Machine-learning estimates for real and hypothetical materials (not simulated directly):

rhombohedral Fe<sub>2</sub>MoO<sub>6</sub> (R3m) by ML-r2SCAN+U → bulk modulus B<sub>0</sub> 92 GPa
Er<sub>3</sub>Si<sub>5</sub> on a ZnO(0001) substrate by ML-r2SCAN → interface energy E<sub>int</sub> -4.85 J/m²
monoclinic CuPt<sub>2</sub>GaO<sub>6</sub> (C2/m) by ML-r2SCAN+U → shear modulus G 33.4 GPa
tetragonal Mg<sub>6</sub>Ta<sub>3</sub>Nb<sub>4</sub>Zn<sub>3</sub> (P-4m2) by ML-r2SCAN → shear modulus G 42.1 GPa
Na4As3 (Cmcm), (011) surface by ML-r2SCAN+rVV10 → γ<sub>surf</sub> 0.46 J/m²
C8H19N2O2PS2 (P-1), (110) surface by ML-r2SCAN+rVV10 → γ<sub>surf</sub> 0.13 J/m²
monoclinic W<sub>2</sub>O<sub>3</sub>(PO<sub>4</sub>)<sub>2</sub> (P2<sub>1</sub>/c) by ML-r2SCAN+U → electron effective mass m* 3.3 m₀
SrGa2Te2S2 (Cccm), (011) surface by ML-r2SCAN+rVV10 → ionization potential (IP) 6.03 eV
amorphous Hf49Si28Ta23 oxide by ML-r2SCAN (remark: a learned potential made the glass) → static dielectric constant 12.6
monoclinic FeAgSi<sub>2</sub> (100) (P2<sub>1</sub>) by ML-RPBE → RPBE adsorption energy of H -0.03 eV
Heusler Ru<sub>2</sub>ZrSn (111), from the bulk band edges by ML-HSE06 → ionization potential (IP) 2.82 eV
Fd-3m HfMo2(100) on P-3m1 La2O3(0001) by ML-r2SCAN+rVV10 with HSE06 band edges (remark: this method failed a lab check) → n-SBH 1.34 eV
tetragonal CuBi<sub>2</sub>As (P4/mmm) by ML-r2SCAN → E<sub>form</sub> 0.20 eV per atom
MoW on amorphous SiO2 by ML-r2SCAN (remark: a learned potential made the glass) → unrelaxed work of separation 1.85 J/m²
monoclinic TlCr<sub>3</sub>S<sub>5</sub> (C2/m) by ML-r2SCAN+rVV10 → electron effective mass m* 1.95 m₀
glassy Zr<sub>0.49</sub>La<sub>0.31</sub>Hf<sub>0.2</sub>O<sub>1.845</sub> by ML-r2SCAN (remark: a learned potential made the glass) → static dielectric constant 23.5